| formula | space group | method | mean plasma frequency [eV] |
|---|---|---|---|
| LuPd2Cu | Pnma, No. 62 | ML-r2SCAN, from the Fermi surface | 3.6 |